ML-r2SCAN predicts that CuPtPO6 [I-42m, #121] has a saturation magnetisation μ_0M_s of 0.157 T.